At the ML-r2SCAN meta-GGA level, a (10-2)-oriented V2MnCo9 surface (space group P1, no. 1) shows a surface energy σ of 2.60 J/m2. At the ML-r2SCAN meta-GGA level, a (001)-oriented Ta4RePt2 surface (space group I4/mmm, no. 139) shows a surface energy σ of 2.16 J/m2. According to ML-r2SCAN meta-GGA, a (02-21)-oriented Na2Sr2In15 surface (space group R-3m, no. 166) has a surface energy σ of 0.44 J/m2. According to ML-r2SCAN+rVV10, a (10-13)-oriented GaNbSbO5 surface (space group P-3m1, no. 164) has a surface energy σ of 0.45 J/m2. According to ML-r2SCAN+rVV10, a (0001)-oriented Mn2InMo3Se8 surface (space group R-3m, no. 166) has a surface energy σ of 0.67 J/m2. According to ML-r2SCAN+rVV10, a (21-34) slab of LiInO2 (lithium indium oxide) (space group R-3m, no. 166) has a surface energy σ of 1.21 J/m2. According to ML-r2SCAN meta-GGA, the (010) surface of CaZn2Te3 (space group Cc) has a surface energy σ of 0.29 J/m2. At the ML-r2SCAN meta-GGA level, the (001) surface of HfP2 (space group Pnma) shows a surface energy σ of 1.22 J/m2. According to ML-r2SCAN+rVV10, a (11-23)-oriented Ca2RhInGaAs3 surface (space group P-6m2, no. 187) has a surface energy σ of 1.03 J/m2. According to ML-r2SCAN meta-GGA, a (20-21)-oriented V3N surface (space group P6_322, no. 182) has a surface energy σ of 2.82 J/m2. According to ML-r2SCAN+rVV10, a (20-21)-oriented La3MgAlTe7 surface (space group P6_3, no. 173) has a surface energy σ of 0.63 J/m2. According to ML-r2SCAN meta-GGA, the (01-15) surface of Tb5CSe4 (space group R-3m) has a surface energy σ of 0.78 J/m2.